# Surrogate-model predictions for real and hypothetical materials

We ran ML-DFT-r2SCAN on RhPdZnGa (P4mm) and found that its atomization energy per atom is 4.09 eV per atom. When SrTl₂Se₄O₁₂ (P-1) is calculated with ML-DFT-r2SCAN, the atomization energy per atom is 3.74 eV per atom. When Zr₂InGeP₅ (Pnma) is calculated with ML-DFT-r2SCAN, the atomization energy per atom is 4.56 eV per atom. When Ga₃InLa₄Se₈ (P-3m1) is calculated with ML-r²SCAN+rVV10, the atomization energy per atom is 4.64 eV per atom. When LuTb (P-6m2) is calculated with ML-DFT-r2SCAN, the atomization energy per atom is 4.33 eV per atom. When W₃I₇ (P2₁/c) is calculated with ML-DFT-r2SCAN, the atomization energy per atom is 3.48 eV per atom. We ran ML-DFT-r2SCAN on Cu₃Zr₂Sc (Cmmm) and found that its atomization energy per atom is 4.67 eV per atom. We ran ML-DFT-r2SCAN on RhLaGe (I4₁md) and found that its atomization energy per atom is 5.39 eV per atom. We ran ML-DFT-r2SCAN on Gd2VWB4O6C4 (P312) and found that its atomization energy per atom is 6.99 eV per atom. When Cr3ReO2 (P-6m2) is calculated with ML-DFT-r2SCAN, the atomization energy per atom is 4.98 eV per atom. When TmMn2Ga4Au (P-4m2) is calculated with ML-DFT-r2SCAN, the atomization energy per atom is 3.58 eV per atom. When Au₂Pt₄Ag₁₂Ti₉ (Cmmm) is calculated with ML-DFT-r2SCAN, the atomization energy per atom is 4.27 eV per atom.